1. C<sub>16</sub>H<sub>17</sub>ClN<sub>2</sub>O<sub>3</sub> in P-1: ML-r2SCAN+rVV10 estimated electronic band gap 2.7 eV
2. VSb<sub>2</sub>/In<sub>2</sub>AsP(110): ML-DFT-r2SCAN areal energy density of the interface 0.7 J m-2
3. Ti<sub>2</sub>PdAsTe<sub>2</sub> in R-3m: ML-DFT-r2SCAN heat of formation -0.8 eV atom⁻¹
4. Mo<sub>2</sub>Cr<sub>3</sub>ZnLa<sub>2</sub>O<sub>15</sub> in C2/c: ML-r2SCAN+U G 63 GPa
5. RaNiF<sub>4</sub> in C2/c, (100) surface: ML-r2SCAN+U surface energy γ 0.5 J m-2
6. ThAl<sub>2</sub>BaO<sub>6</sub> in P-1: ML-r2SCANh (remark: without LO-TO splitting) top zone-centre optical mode 836 cm⁻¹
7. Zr<sub>3</sub>HfSi<sub>2</sub>Ge<sub>6</sub> in P-42m: ML-DFT-r2SCAN α<sub>V</sub>/3 at room temperature 10 10⁻⁶/K
8. CuYS<sub>2</sub>N<sub>8</sub> in C2/m: ML-DFT-HSE06 high-frequency dielectric constant 3.9
9. Mn<sub>2</sub>SB<sub>2</sub> in P4<sub>2</sub>/n: ML-DFT-r2SCAN α<sub>V</sub>/3 at room temperature 10 10⁻⁶/K
10. a-TaO<sub>1.52</sub>N<sub>0.65</sub> deposited on MoSe<sub>2</sub> monolayer: ML-r2SCAN with hybrid band edges (remark: a learned potential made the glass; this method failed a lab check) conduction band offset (Ta<sub>1</sub>O<sub>1.52</sub>N<sub>0.65</sub> relative to MoSe<sub>2</sub>) 0.3 eV
11. non-crystalline Al<sub>0.36</sub>Te<sub>0.33</sub>Sr<sub>0.31</sub>O<sub>1.01</sub>N<sub>0.34</sub>: ML-DFT-r2SCAN (remark: a learned potential made the glass) estimated gap with tail states 2.4 eV
12. C<sub>18</sub>H<sub>18</sub>Cl<sub>2</sub>O in P-1, (012) surface, from the bulk band edges: ML-r2SCAN+rVV10 ionization energy 5.6 eV